Properties predicted by machine learning (not simulated directly).

SnSeS (R3m); ML-DFT-r2SCAN; ion-clamped dielectric constant (r²SCAN) 7.84
GeSe (R3m, rhombohedral); ML-HSE06, on the structure from r2SCAN+rVV10; high-frequency dielectric constant (HSE06) 23.9
SrCuSeF (P4/nmm); ML-DFT-r2SCAN; ion-clamped dielectric constant (r²SCAN) 5.31
Y2GaAlO6 (P-43m); ML-DFT-HSE06; ion-clamped dielectric constant 3.87
Ca2CoO6W (Cc, monoclinic); ML-r2SCAN+U and HSE06; ion-clamped dielectric constant 4.39
NiO5Ti2 (Cmcm, orthorhombic); ML-DFT-HSE06; ion-clamped dielectric constant 4.83
In2STe2 (I41md, tetragonal); ML-DFT-HSE06; ion-clamped dielectric constant 5.65
Ba2CMgO5 (I4/m, tetragonal); ML-r2SCAN and HSE06; ion-clamped dielectric constant 3.20
Sr4Mg7Zn14Se8S17 (P3); ML-DFT-r2SCAN; ion-clamped dielectric constant (r²SCAN) 5.12
BH4Na (Pnma, orthorhombic); ML-DFT-r2SCAN; ion-clamped dielectric constant (r²SCAN) 2.39
Ba4La6O18Ra2Sr3 (P-1, triclinic); ML-DFT-HSE06; ion-clamped dielectric constant 3.74
BaF8Pd2Sr (C2/c, monoclinic); ML-DFT-HSE06; ion-clamped dielectric constant 2.56